Surrogate-model predictions for real and hypothetical materials (not calculations)

Calculations on tetragonal ScAlSiSeS3 (I4mm) with ML-r²SCAN yield an average acoustic velocity of 3.39 km/s.

Calculations on orthorhombic K2Pd2Bi (Immm) with ML-r²SCAN yield an average acoustic velocity of 1.61 km/s.